compound & functional & interface dipole barrier [eV] \\
\hline
cubic Mg2Ge(110) deposited on cubic BaZrO3(100) & ML-r²SCAN+rVV10 & 1.72 \\
cubic BaTe(100) deposited on orthorhombic K2S3(110) & ML-r²SCAN+rVV10 & 0.47 \\
tetragonal Gd2BiO2(001) deposited on cubic CdS(110) & ML-r²SCAN+rVV10 & -0.56 \\
orthorhombic Cr3C2(001) deposited on tetragonal TeO2(101) & ML-r²SCAN+rVV10 & 0.25 \\
Cmm2 V2MoO8(010) on F-43m ZnSe(110) & ML-r²SCAN+rVV10 & 0.78 \\
hexagonal GaN(10-10) deposited on cubic Ca3BiN(110) & ML-r²SCAN+rVV10 & 2.21 \\
P63mc GaN(10-10) on P42/m PdS(101) & ML-r²SCAN+rVV10 & -0.48 \\
tetragonal RuO2(100) deposited on orthorhombic CaSc2O4(100) & ML-r²SCAN+rVV10 & 1.59 \\
cubic LiGa(110) deposited on orthorhombic Ca3AsN(100) & ML-r²SCAN+rVV10 & 2.31 \\
Pbca ZnAs(001) on R-3m Ba3P2O8(0001) & ML-r²SCAN+rVV10 & 1.56 \\
TiO2(101) [I41/amd] deposited on InSe(0001) [P63/mmc] & ML-r²SCAN+rVV10 & 0.12 \\
Pnma PrScO3(101) on P-43m Cu3VSe4(110) & ML-r²SCAN+rVV10 & -1.01 \\
orthorhombic BeAl2O4(100) deposited on cubic ScNiSb(110), fit 2 & ML-r²SCAN+rVV10 & -0.73 \\
F-43m CdTe(100) on I4/mmm Ba4Sb2O(001) & ML-r²SCAN+rVV10 & 1.23 \\
hexagonal SrP(10-10) deposited on rhombohedral ScCl3(0001) & ML-r²SCAN+rVV10 & -1.55 \\
hexagonal Zr(0001) deposited on tetragonal CdAs2(100) & ML-r²SCAN+rVV10 & 0.40 \\
rhombohedral GeSb2Te4(0001) deposited on cubic CaS(100) & ML-r²SCAN+rVV10 & 0.24 \\
cubic Rb2O(111) deposited on rhombohedral LaAlO3(0001), fit 3 & ML-r²SCAN+rVV10 & -1.45 \\
tetragonal Hf2Si(211) deposited on tetragonal CuInSe2(101), fit 2 & ML-r²SCAN+rVV10 & -0.72 \\
tetragonal Mo2N(001) deposited on cubic InSb(100) & ML-r²SCAN+rVV10 & -0.57 \\
Cmc21 MoP2(010) on Pnma YScO3(110) & ML-r²SCAN+rVV10 & 2.21 \\
monoclinic Ca3WO6(010) deposited on tetragonal AlGaAs2(112) [zincblende (110)] & ML-r²SCAN+rVV10 & -1.49 \\
orthorhombic Ir2Si(001) deposited on tetragonal ZrO2(001) & ML-r²SCAN+rVV10 & 0.38 \\
orthorhombic Ca3VN3(001) deposited on rhombohedral Ga2O3(01-12) & ML-r²SCAN+rVV10 & -1.26 \\
cubic TiRu(110) deposited on monoclinic CaGa4O7(100) & ML-r²SCAN+rVV10 & 0.20 \\
cubic Rb2PtCl6(110) deposited on orthorhombic PbBr2(001) & ML-r²SCAN+rVV10 & 0.00 \\
cubic TaRuSb(110) deposited on tetragonal CuAlS2(110) & ML-r²SCAN+rVV10 & -0.53 \\
trigonal BeF2(10-11) deposited on hexagonal ZnO(10-10) & ML-r²SCAN+rVV10 & 1.33 \\
tetragonal PtS(100) deposited on tetragonal NbBO4(100) & ML-r²SCAN+rVV10 & -0.02 \\
rhombohedral RbLuSe2(10-14) deposited on tetragonal InGaAs2(100) [zincblende (110)] & ML-r²SCAN+rVV10 & -1.01 \\
Fm-3m BaF2(110) on Pna21 ZnSiN2(010), fit 2 & ML-r²SCAN+rVV10 & -2.76 \\
rhombohedral Sb2Te3(0001) deposited on rhombohedral CaPtF6(01-12) & ML-r²SCAN+rVV10 & -0.48 \\